Estimates, from a fitted model

For each compound: ML-estimated average atomic volume [Å^3]; ML-estimated shear modulus μ [GPa]; ML-estimated formation enthalpy per atom [eV/atom]; ML-estimated total thermal conductivity [W/(m K)]; ML-estimated compression modulus [GPa]
IrBeLa2O6 (P21/c, #14) = 11.9 56 -2.79 3.30 168
Cd2SeC2Cl2 = 22 11.1 -0.41 1.32 26.0
CoRb2LiF5 = 14.9 21.4 -2.82 1.63 41.5
Fe2C3 = 8.4 125 0.18 19.0 235
AuRbCs2I6 = 46 5.1 -1.07 0.370 11.1
K2MgFeC6O6 = 14.0 27.3 -1.22 2.89 57
NiBaAs2O7 = 13.7 35.3 -1.91 2.20 60
Pt2Pr3ClO8 = 14.5 47.1 -2.42 2.52 124